Values estimated by a neural network for materials that may not exist (not calculations):

At the ML-r2SCAN with HSE06 band edges level, N on O's site in BaTe2O6 (Cmcm) (in the growth that favours it most) (remark: further charges may be stable) shows a formation energy with Fermi level in mid gap of 3.93 eV.
According to ML-r2SCAN with HSE06 band edges, a missing O atom (V_O) in Sc4Al2O9 (P-3c1, no. 165) (Δμ at the growth limit of lowest defect ΔH_f) (remark: further charges may be stable) has a formation energy with Fermi level in mid gap of -0.06 eV.
At the ML-r2SCAN+rVV10 with HSE06 band edges level, a Cl atom occupying an O lattice site (Cl_O) in Tl2TeO3 (P2_1/c, no. 14) (Δμ at the growth limit of lowest defect ΔH_f) (remark: further charges may be stable) shows a formation energy with Fermi level in mid gap of 1.06 eV.
At the ML-r2SCAN with HSE06 band edges level, a missing In atom (V_In) in ordered In0.25Al0.75N (P-43m, no. 215) (Δμ at the growth limit of lowest defect ΔH_f) (remark: further charges may be stable) shows a formation energy with Fermi level in mid gap of 6.11 eV.
At the ML-r2SCAN with HSE06 band edges level, a Mg atom occupying an Al lattice site (Mg_Al) in ordered Ga0.25Al0.75N (Pmn2_1, no. 31) (Δμ at the growth limit of lowest defect ΔH_f) (remark: further charges may be stable) shows a formation energy with Fermi level in mid gap of 0.62 eV.
At the ML-r2SCAN with HSE06 band edges level, Se vacancy in Sr9MgZr3Hg3Se19 (P-1) (in the growth that favours it most) (remark: further charges may be stable) shows a formation energy with Fermi level in mid gap of 1.36 eV.
According to an ML model of the study of a defect (r2SCAN, against HSE06's band edges), a Cl interstitial defect (Cl_i) in Ag3Ge5P6 (I-43m, no. 217) (remark: further charges may be stable) has a defect's formation energy in mid-gap, under the growth that favours it of 1.96 eV.
According to ML-r2SCAN+rVV10 with HSE06 band edges, In on Bi's site in Sr2BiInTe5 (Cmc21) (in the growth that favours it most) (remark: further charges may be stable) has a formation energy with Fermi level in mid gap of 0.27 eV.